These calculated values have been blurred a little, so none is exact

approximate DFT-HSE06 predicts that a defect pair of a S-for-C substitution and a vacant C site in 4H-SiC (remark: S_C–v_C(+4) may not be converged) has a binding energy of the complex for S_{C}[2+] + Va_{C}[2+] → (S_{C}–Va_{C})[4+] (isolated defects minus complex) of -1.3 eV. approximate DFT-HSE06 gives In on Si's site next to interstitial Cu in diamond cubic Si (Fd-3m) a binding energy of the complex for Fermi level at the conduction band minimum (isolated defects minus complex) of 0.26 eV. approximate DFT-HSE06 predicts that Li on Ga's site next to Li on Ga's site in β-Ga2O3 (C2/m) has a binding energy of the complex for Li_{Ga}[0] + Li_{Ga}[0] → (Li_{Ga}–Li_{Ga})[0] (isolated defects minus complex) of 1.95 eV. approximate DFT-HSE06 gives a defect pair of a C-for-O substitution and a Zn-for-In substitution in bixbyite In2O3 (Ia-3, #206) a binding energy of the complex for neutral pair from neutral constituents (isolated defects minus complex) of 3.98 eV.